Task: estimate the ML-HSE06 on a learned potential's paths result for Zn migration by the vacancy mechanism in ZnO (space group Pbcm) (charge: 2, path: the easiest).
Answer: activation barrier for hopping 0.53 eV

Q: What does ML-r2SCAN on a learned potential's paths give for O migration by the vacancy mechanism in CoGaO3 (space group Pnma) (charge: -2, path: the easiest)?
A: The activation barrier for hopping is 1.23 eV.

Task: estimate the ML-r2SCAN on a learned potential's paths result for O vacancy hopping in Li<sub>6</sub>WO<sub>6</sub> (space group R-3) (ion charge: -2, path: the easiest).
Answer: activation barrier for hopping 1.05 eV

Q: What does ML-r2SCAN on a learned potential's paths give for Ca hopping between interstitial positions in Ca<sub>3</sub>ZnO<sub>4</sub> (space group Cm) (ion charge: 2, path: the easiest)?
A: The activation barrier for hopping is 0.56 eV.

Task: estimate the ML-r2SCAN on a learned potential's paths result for O vacancy hopping in CsRbCO<sub>3</sub> (space group C2/c) (ion charge: -2, path: the easiest).
Answer: activation barrier for hopping 0.52 eV

Task: estimate the ML-r2SCAN on a learned potential's paths result for B vacancy hopping in Mn<sub>2</sub>Ga<sub>3</sub>FeB<sub>6</sub> (space group R3m) (path: the easiest).
Answer: activation barrier for hopping 0.99 eV

Q: What does ML-r2SCAN on a learned potential's paths give for Ga hopping between interstitial positions in Zr<sub>6</sub>Pt<sub>7</sub>Ga<sub>16</sub> (space group Fm-3m) (path: the easiest)?
A: The activation barrier for hopping is 1.38 eV.

Q: What does ML-r2SCAN on a learned potential's paths give for Mg migration by the vacancy mechanism in Mg3Pd (space group Pm-3n) (path: the easiest)?
A: The activation barrier for hopping is 0.34 eV.

Q: What does ML-HSE06 on a learned potential's paths give for Si migration by the interstitial mechanism in Al4Si3N8 (space group P3m1) (charge: 3, path: the easiest)?
A: The activation barrier for hopping is 1.50 eV.

Task: estimate the ML-r2SCAN on a learned potential's paths result for O vacancy migration in orthorhombic Sr2Li6DyCu9O16 (space group Pnma) (path: the easiest).
Answer: activation barrier for hopping 0.86 eV

Q: What does ML-r2SCAN+U on a learned potential's paths give for F vacancy hopping in CdNiF<sub>5</sub> (space group C2/c) (ion charge: -1, path: the easiest)?
A: The activation barrier for hopping is 0.42 eV.

Q: What does ML-r2SCAN on a learned potential's paths give for B vacancy hopping in Nb<sub>4</sub>BAs<sub>3</sub> (space group P6<sub>3</sub>/mmc) (path: the easiest)?
A: The activation barrier for hopping is 3.01 eV.

Q: What does ML-r2SCAN on a learned potential's paths give for Ru vacancy hopping in YRuP (space group Pnma) (path: the easiest)?
A: The activation barrier for hopping is 2.48 eV.

Task: estimate the ML-r2SCAN on a learned potential's paths result for Sr vacancy hopping in SrGe<sub>2</sub>O<sub>5</sub> (space group Pnma) (ion charge: 2, path: the easiest).
Answer: activation barrier for hopping 2.11 eV

Q: What does ML-r2SCAN on a learned potential's paths give for Al vacancy hopping in Ta<sub>2</sub>AlB (space group P6<sub>3</sub>/mmc) (path: the easiest)?
A: The activation barrier for hopping is 0.76 eV.

Task: estimate the ML-r2SCAN on a learned potential's paths result for Sm migration by the vacancy mechanism in NaSmO2 (space group I41/amd) (charge: 2, path: the easiest).
Answer: activation barrier for hopping 2.60 eV

Q: What does ML-r2SCAN on a learned potential's paths give for Ge vacancy hopping in Hf<sub>4</sub>NbGe<sub>4</sub> (space group Pnma) (path: the easiest)?
A: The activation barrier for hopping is 1.40 eV.

Task: estimate the ML-r2SCAN on a learned potential's paths result for Sr vacancy hopping in Cu<sub>2</sub>SrO<sub>3</sub> (space group Pmmn) (ion charge: 2, path: the easiest).
Answer: activation barrier for hopping 2.08 eV

Q: What does ML-r2SCAN on a learned potential's paths give for O vacancy hopping in Sr<sub>2</sub>Hf<sub>2</sub>ScGa<sub>5</sub>O<sub>15</sub> (space group Cmc2<sub>1</sub>) (ion charge: -2, path: the easiest)?
A: The activation barrier for hopping is 0.75 eV.

Task: estimate the ML-r2SCAN+rVV10 on a learned potential's paths result for S hopping between interstitial positions in La<sub>4</sub>PSe<sub>2</sub>S (space group P2/m) (path: the easiest).
Answer: activation barrier for hopping 1.09 eV

Task: estimate the ML-r2SCAN on a learned potential's paths result for vanadium vacancy hopping in Cr<sub>2</sub>VC (space group P6<sub>3</sub>/mmc) (path: the easiest).
Answer: activation barrier for hopping 2.14 eV

Task: estimate the ML-HSE06 on a learned potential's paths result for Ag hopping between interstitial positions in wurtz-stannite Ag<sub>2</sub>CdGeS<sub>4</sub> (ion charge: 1, path: the easiest).
Answer: activation barrier for hopping 0.21 eV

Task: estimate the ML-HSE06 on a learned potential's paths result for O vacancy hopping in Bi<sub>2</sub>Te<sub>2</sub>O (space group R-3m) (ion charge: -2, path: the easiest).
Answer: activation barrier for hopping 0.96 eV

Task: estimate the ML-HSE06 on a learned potential's paths result for Be migration by the vacancy mechanism in BeBr2 (space group R-3m) (charge: 2, path: the easiest).
Answer: activation barrier for hopping 0.66 eV

Q: What does ML-r2SCAN+U on a learned potential's paths give for Cu migration by the vacancy mechanism in CuMoO4 (space group Imma) (charge: 2, path: the easiest)?
A: The activation barrier for hopping is 1.26 eV.

Q: What does ML-r2SCAN on a learned potential's paths give for O migration by the vacancy mechanism in Cu3TaO4 (space group C2/c) (charge: -2, path: the easiest)?
A: The activation barrier for hopping is 0.88 eV.

Q: What does ML-r2SCAN on a learned potential's paths give for Fe vacancy hopping in CoFe<sub>3</sub> (space group Pm-3m) (path: the easiest)?
A: The activation barrier for hopping is 0.89 eV.

Q: What does ML-r2SCAN on a learned potential's paths give for C vacancy hopping in C<sub>5</sub>H<sub>9</sub>N<sub>9</sub> (space group P2<sub>1</sub>/m) (ion charge: 3, path: the easiest)?
A: The activation barrier for hopping is 1.20 eV.

Task: estimate the ML-HSE06 on a learned potential's paths result for Y migration by the vacancy mechanism in Y4C3 (space group I-43d) (charge: 3, path: the easiest).
Answer: activation barrier for hopping 0.79 eV

Q: What does ML-HSE06 on a learned potential's paths give for O vacancy hopping in Mg<sub>6</sub>PtO<sub>8</sub> (space group Fm-3m) (ion charge: -2, path: the easiest)?
A: The activation barrier for hopping is 1.99 eV.

Q: What does ML-r2SCAN on a learned potential's paths give for Si migration by the vacancy mechanism in InSi6 (space group R3) (path: the easiest)?
A: The activation barrier for hopping is 0.31 eV.

Q: What does ML-r2SCAN on a learned potential's paths give for O vacancy hopping in Sc<sub>3</sub>CO<sub>2</sub> (space group P6<sub>3</sub>/mmc) (path: the easiest)?
A: The activation barrier for hopping is 2.67 eV.